compound	method	electron Schottky barrier [eV]
TiAl(101) bonded to SrMoO4(001)	ML-r²SCAN+rVV10 with HSE06 band edges	0.60
Co(0001) on Ta3N5(110) (pseudobrookite structure)	ML-r²SCAN+rVV10 with HSE06 band edges	0.41
Re(0001) bonded to SnO(001)	ML-r²SCAN+rVV10 with HSE06 band edges	-0.17
Co(0001) bonded to AlF3(11−20)	ML-r²SCAN+rVV10 with HSE06 band edges	2.21
Cu(111) bonded to BaO(110)	ML-r²SCAN+rVV10 with HSE06 band edges	0.96
Mo(110) bonded to Hf-ended SrHfO3(101)	ML-r²SCAN+rVV10 with HSE06 band edges	2.08
Pt3Sn(111) bonded to β-gallia-structured Al2O3(100)	ML-r²SCAN+rVV10 with HSE06 band edges	3.44
Pb(001) bonded to YVO4(110)	ML-r²SCAN+rVV10 with HSE06 band edges	0.28
In(101) bonded to Na2O(111)	ML-r²SCAN+rVV10 with HSE06 band edges	1.45
Pt(111) bonded to Al-ended LiAlO2(101)	ML-r²SCAN+rVV10 with HSE06 band edges	3.83
CuPd(110) bonded to α-cristobalite-structured SiO2(001)	ML-r²SCAN+rVV10 with HSE06 band edges	3.74
Sn(100) bonded to Hf-ended SrHfO3(010)	ML-r²SCAN+rVV10 with HSE06 band edges	2.28
Pb(001) bonded to HfSiO4(101)	ML-r²SCAN+rVV10 with HSE06 band edges	3.62
Zn(0001) bonded to HfSiO4(100)	ML-r²SCAN+rVV10 with HSE06 band edges	2.09
Bi(0001) on CaO(001) (rock salt structure)	ML-r²SCAN+rVV10 with HSE06 band edges	3.65
Pt(111) on Ta3N5(011) (pseudobrookite structure)	ML-r²SCAN+rVV10 with HSE06 band edges	0.57
Pb(001) bonded to MgF2(110)	ML-r²SCAN+rVV10 with HSE06 band edges	2.34
Sn(100) on GeO2(0001) (quartz structure)	ML-r²SCAN+rVV10 with HSE06 band edges	0.28
Cd(0001) on ZrO2(111) (baddeleyite structure)	ML-r²SCAN+rVV10 with HSE06 band edges	0.98
Cu(001) bonded to BaWO4(001)	ML-r²SCAN+rVV10 with HSE06 band edges	1.86
Pb(001) bonded to CaMoO4(112)	ML-r²SCAN+rVV10 with HSE06 band edges	0.57
Al3Sc(111) bonded to Pb-ended PbTiO3(100)	ML-r²SCAN+rVV10 with HSE06 band edges	0.80
Cu(001) bonded to K-ended KMgF3(001)	ML-r²SCAN+rVV10 with HSE06 band edges	5.56
Ag(111) bonded to LiNbO3(11−20)	ML-r²SCAN+rVV10 with HSE06 band edges	0.77